ML-r2SCAN+rVV10 gives non-crystalline ZrO2–ZnO–GeO2–SnO2 (38 mol% ZrO2, 27 mol% ZnO, 20 mol% GeO2, 15 mol% SnO2) (remark: a learned potential made the glass) a Young's modulus E of 111 GPa. ML-r2SCAN+rVV10 predicts that 1L-MoS2 in contact with ruthenium aluminide (110) has an unrelaxed interfacial cleavage energy of 1.6 J/m^2.